triclinic Y₂Si₄O₁₁ (space group No. 2), (001) face by ML-r²SCAN+D4 → E_vac − E_VBM 7.05 eV
Sr2YInS5 (space group Cmc21), (100) surface by ML-DFT (r2SCAN) → E_vac − E_VBM 5.33 eV
monoclinic Rb₂Ba₃Si₄Te₂Se₂O₂₄ (space group No. 11), (103) face by ML-DFT (r2SCAN) → E_vac − E_VBM 5.58 eV
hexagonal SrSe₂ (space group No. 194), (202̄1) face by ML-r²SCAN+rVV10 → E_vac − E_VBM 4.44 eV
monoclinic SeO₂ (space group No. 14), (010) face by ML-r²SCAN+rVV10 → E_vac − E_VBM 7.93 eV
Cs2CaP2O7 (space group C2/c), (111) surface by ML-r²SCAN+rVV10 → E_vac − E_VBM 4.96 eV
BaCa2O3 (space group Pnma), (101) surface by ML-DFT (r2SCAN) → E_vac − E_VBM 3.12 eV
orthorhombic GeS (space group No. 63), (010) face by ML-r²SCAN+rVV10 → E_vac − E_VBM 4.77 eV